Surrogate-model predictions

Calculations on YH2(111) [Fm-3m] with a MgPd(100) [Pm-3m] overlayer with ML-predicted r2SCAN+rVV10 yield a W_sep of 2.5 J m⁻².